{"compound": "FeLi₂MnP₂Po₂", "space_group": "No. 12", "system": "evaluated at temperature T = 300 K", "method": "ML-r²SCAN", "frequency below which heat is carried (50%) [cm-1]": 32.9}
{"compound": "Ag₁₂Al₁₂La₁₀Zr", "space_group": "No. 156", "method": "ML-r²SCAN", "Young's modulus [GPa]": 78}
{"compound": "La3Np3CoNi2O18", "space_group": "P-1", "method": "ML-r2SCAN+U", "vibrational free energy (298 K) [meV/atom]": 26}
{"compound": "GaLaO₉Sr₂V₂", "space_group": "No. 5", "system": "evaluated at temperature T = 300 K", "method": "ML-r²SCAN", "heat capacity weighted anharmonic linewidth percent of frequency": 3.57}